Estimated by a model fitted to DFT

wurtzite gallium nitride, Ga self-interstitial next to a C interstitial (Ga_i–C_i) by ML-predicted HSE06 → pairing energy (> 0 is attractive) for C_i[0] + Ga_i[1+] → (C_i–Ga_i)[1+] 2.34 eV
monoclinic zirconium dioxide, Cr interstitial next to Ca replacing Zr (Cr_i–Ca_Zr) by ML-predicted HSE06 → pairing energy (> 0 is attractive) for Ca_Zr[0] + Cr_i[3+] → (Ca_Zr–Cr_i)[3+] 0.47 eV
4H-silicon carbide (P6_3mc, #186), Ta replacing Si next to Si on the C site (TaSi–SiC) by estimated HSE06 (remark: shallow levels aren't counted) → E(3+/2+) - E_VBM 0.12 eV
bixbyite indium(III) oxide, Sn replacing In next to S replacing O (SnIn–SO) by ML-estimated HSE06 → pairing energy (> 0 is attractive) for E_F at the CBM -0.02 eV